ML estimates for possibly hypothetical materials

At the ML-r²SCAN+rVV10 level, the (0001) surface plane of rhombohedral MgC2S2O6F6 [R-3] shows an ionization potential of 8.17 eV.

According to ML-r2SCAN, the (001) surface of Sc5Bi4Se [C2/m] has a vacuum work function of 3.91 eV.